Estimated by a model fitted to DFT

ZnSe, Sn_int carrying total charge +4, zinc-blende by ML-predicted r2SCAN → migration barrier 1.73 eV
CdTe (space group F-43m), vacancy-mediated W diffusion, zinc-blende, on Cd's site, paired with a vacancy of Cd, charge +2 by surrogate HSE06 → kinetic barrier to long-range diffusion 1.94 eV
monoclinic HfO2, vacancy-assisted Te on O sites (with V_O) in charge state 0 by ML-estimated HSE06 → migration barrier 3.71 eV
ZrSiO4 (space group I41/amd), sulfur migration by the interstitial mechanism, zircon-type, charge +2 by surrogate r2SCAN → migration barrier 0.9 eV
BAs (space group F-43m), Nb migration by the vacancy mechanism, zinc-blende, on B's site, paired with a vacancy of B, charge -1 by surrogate r2SCAN → migration energy 3.88 eV
BeO, interstitial Ta atoms carrying total charge 0, wurtzite by surrogate r2SCAN → activation energy for migration 1.43 eV
zinc-blende AlAs, Ta_int, q = +2 by ML-predicted r2SCAN → long-range migration barrier 1.8 eV
YOF (space group R-3m), mobile interstitial Pd in charge state 0, rhombohedral by ML-predicted r2SCAN → migration barrier 1.24 eV
GaP, Na atom at an interstitial site with charge +1, zinc-blende by ML-r2SCAN → migration barrier 1.03 eV
InGaZnO4 (space group P2/m), Te migration by the interstitial mechanism, ordered crystalline, charge +6 by surrogate r2SCAN → migration barrier 2.46 eV
rhombohedral LiTaO3, In on interstitial sites in charge state +1 by ML-HSE06 → kinetic barrier to long-range diffusion 1 eV
bixbyite In2O3, Fe substituting In and migrating via a In vacancy with charge -2 by ML-r2SCAN → migration barrier 2.14 eV
WS2 (space group P63/mmc), interstitial P [+1], bulk 2H by surrogate r2SCAN → migration barrier 1.01 eV
Sc2O3 (space group Ia-3), Co migration by the interstitial mechanism, bixbyite, charge +3 by ML-estimated r2SCAN → migration enthalpy 1.96 eV
ZrO2 (space group P21/c), interstitial Sc diffusion, monoclinic, charge +3 by ML-estimated r2SCAN → migration barrier 2.19 eV
zinc-blende ZnTe, interstitial P atoms with charge +1 by ML-predicted HSE06 → diffusion barrier 0.63 eV
θ-Al2O3, P in interstitial configuration in charge state +3 by ML-estimated r2SCAN → migration barrier 1.33 eV
SnO, +4 state of the W interstitial, tetragonal by surrogate HSE06 → migration energy 1.43 eV
Ga2O3 (space group C2/m), Cr migration by the interstitial mechanism, β-phase, charge +4 by estimated HSE06 → hopping barrier for long-range diffusion 1.35 eV
anatase TiO2, Ni in interstitial configuration with charge +3 by estimated r2SCAN → migration barrier 0.89 eV
GaN, interstitially diffusing Ag in the +2 charge state, wurtzite by ML-estimated HSE06 → rate-limiting migration barrier 0.85 eV
bixbyite Y2O3, Co on interstitial sites with charge 0 by ML-predicted r2SCAN → diffusion barrier 0.86 eV
NiSi (space group Pnma), Sc hopping via vacancies, orthorhombic, on Ni's site, paired with a vacancy of Ni by estimated r2SCAN → activation energy for migration 2.43 eV
zinc-blende GaSb, Ta on the Ga site paired with a Ga vacancy with charge -2 by surrogate r2SCAN → hopping barrier for long-range diffusion 1.79 eV
orthorhombic YF3, Cu(i) in charge state +1 by ML-estimated HSE06 → hopping barrier for long-range diffusion 1.05 eV
Si3N4, Lu in interstitial configuration carrying total charge +1, β-phase by surrogate r2SCAN → rate-limiting migration barrier 0.47 eV
CaF2, vacancy-mediated Re_Ca (V_Ca partner) carrying total charge +1, fluorite-type by ML-r2SCAN → migration barrier 2.92 eV
SiC (space group P63mc), Sn(i), q = +4, 4H by ML-HSE06 → migration enthalpy 3.64 eV
HfSiO4 (space group I41/amd), interstitially diffusing I [-1], zircon-type by ML-estimated r2SCAN → rate-limiting migration barrier 0.32 eV
germanium, diffusing Hf interstitials with charge +1 by ML-estimated HSE06 → migration barrier 1.74 eV
fcc Al, S substituting Al and migrating via a Al vacancy by ML-predicted r2SCAN → migration enthalpy 0.95 eV
silicon, Zr on the Si site paired with a Si vacancy carrying total charge +1 by ML-estimated r2SCAN → energy barrier for diffusion (excluding formation) 2.29 eV